amorphous In84Sn12Si4 oxide
functional: ML-r2SCAN+rVV10
remark: a learned potential made the glass
formation energy E_f: -1.83 eV per atom

Ti2SbTe2 (2L)
functional: ML-r2SCAN+rVV10
remark: this method failed a lab check
work of separation: 0.382 J/m²

Sr2BeSb2 (100) surface [I-42d, No. 122]
functional: ML-r2SCAN+rVV10
IP: 3.70 eV

stannite-type Cu2CoGeSe4 (110) surface, from the bulk band edges
functional: ML-r2SCAN+rVV10
IP: 5.48 eV

VSi on amorphous Al2O3
functional: ML-r2SCAN
remark: a learned potential made the glass; this method failed a lab check
eWF: 4.22 eV

CoGaAl2 [P-1]
functional: ML-r2SCAN
free-carrier plasma frequency: 2.62 eV

KLiHgS2 [I-4m2, No. 119], pair of K_Hg and Hg_K antisite defects, charge: 0
functional: ML-r2SCAN+rVV10
antisite pair formation energy (nearby sites): 2.02 eV

W3Sn on amorphous ZrO2
functional: ML-r2SCAN
remark: a learned potential made the glass; this method failed a lab check
eWF: 4.30 eV

Sc5Sn3 [C2/m, No. 12], vacancy-mediated Sc self-diffusion, path: the easiest
functional: ML-r2SCAN on a learned potential's paths
E_m: 0.98 eV

largely disordered Mg/a-Al2O3
functional: ML-r2SCAN
remark: a learned potential made the glass; this method failed a lab check
eWF: 3.30 eV

a-Sc16.7Y11Si7.2Ti3O62
functional: an ML model of a learned potential
volumetric mass density: 4.02 g cm⁻³

AgHg2InTe4 [I-42m, No. 121], pair of Ag_Hg and Hg_Ag antisite defects, charge: 0
functional: ML-r2SCAN+rVV10
antisite pair formation energy (nearby sites): 0.10 eV

Zn4(BN2)(SiN2)2F [P2_1/m, No. 11]
functional: ML-r2SCAN+rVV10
bulk modulus B: 149 GPa

PdAgSn (110) surface [F-43m, No. 216]
functional: ML-r2SCAN+rVV10
γ_surf: 1.09 J/m²

Sr2TiO4 [P21/c], interstitial O
functional: ML-DD-RSH-CAM
remark: further charges may be stable
transition level ε(0/+) measured from the VBM: 1.87 eV

La2ScVS6 [P2_1/c, No. 14]
functional: ML-r2SCAN
ε_∞ (r2SCAN): 8.5

Fe(110)/monolayer PtS2 junction
functional: ML-r2SCAN+rVV10 with HSE06 band edges
remark: this method failed a lab check
electron injection barrier: 1.30 eV

Rb3NaCe2Se6 [C2/m, No. 12]
functional: ML-r2SCAN+rVV10
hole effective mass: 3.6 m0

amorphous boron trioxide
functional: ML-r2SCAN
remark: a learned potential made the glass
ε(0): 3.67

PbPuPtO6 [P-31c, No. 163]
functional: ML-r2SCAN
electron effective mass m*: 14.8 m0

Ca3Al5Ga2Co24 [Fmm2]
functional: ML-r2SCAN
ΔE_f: -0.11 eV per atom

rhombohedral Al6Ge5(11-20) with a layered hexagonal MgMoN2(0001) overlayer
functional: ML-r2SCAN+rVV10 with HSE06 band edges
valence band discontinuity ΔE_v (positive if higher in the film): 0.27 eV

RbP [P-43n, No. 218]
functional: ML-r2SCAN
electron effective mass m*: 0.77 m0

monolayer SnO on Al(111)
functional: ML-r2SCAN+rVV10 with HSE06 band edges
remark: this method failed a lab check
electron injection barrier: 1.57 eV

ordered AlGe0.5Si1.5 [P-3m1, No. 164]
functional: ML-r2SCAN
ΔE_f: 0.01 eV per atom

LiAlSe2 [Pna21]
functional: ML-r2SCAN+rVV10
Tr(κ_L)/3 of the isotopically pure material at 300 K (BTE, r2SCAN functional): 9.6 W m-1 K-1

monolayer MoSi2N4 on RuO2(110)
functional: ML-r2SCAN+rVV10
unrelaxed work of separation W_sep: 0.39 J/m²

a-Zr13.1Ta8.3Si6.7Ge3.8O68.1
functional: ML-r2SCAN with HSE06's shift
remark: a learned potential made the glass; this method failed a lab check
estimated Tauc optical gap: 5.09 eV

Ga0.875In0.125As/Ga0.4375In0.5625As heterojunction, (001) orientation, at the in-plane lattice constant of Al0.5Ga0.5As
functional: ML-HSE06 with spin–orbit coupling
remark: this method failed a lab check
valence band discontinuity ΔE_v (positive if higher in the first layer): -0.15 eV

Li4Mn3Ti5O16 [Cm, No. 8]
functional: ML-r2SCAN+U+rVV10
hole effective mass: 6.9 m0

Fe [Fm-3m, No. 225], single gold impurity atom
functional: ML-r2SCAN
solution energy relative to the elemental solute: 1.07 eV

ZnO(000-1)/Y3Ge5 interface
functional: ML-r2SCAN
interfacial energy: -3.99 J/m²